Approximate values from a learned model for real and hypothetical materials

SiO2(001) (P4_12_12) deposited on rhombohedral Ba2NF(10-14) was studied in ML-r²SCAN+rVV10 (remark: this method failed a lab check), where its work of separation equals 2.2 J/m2.

monolayer Bi2Se3 on TiC(100) was studied in ML-r²SCAN+rVV10 with HSE06 band edges (remark: this method failed a lab check), where its Schottky barrier height for electrons equals -0.7 eV.

Within ML-r²SCAN+rVV10, trigonal InSiTe3(0001) deposited on tetragonal SnF4(001) (remark: this method failed a lab check) is found to have a work of separation of 0.2 J/m2.

Within ML-r²SCAN, ordered Mg0.5Zn2.5Ni in Immm is found to have a bulk resistivity at room temperature of 10 μΩ·cm.